Estimates for ideal, clean interfaces

estimated r2SCAN+rVV10 run on holmium monotelluride (100)/iron platinum (100) finished: work of separation = 2.48 J/m²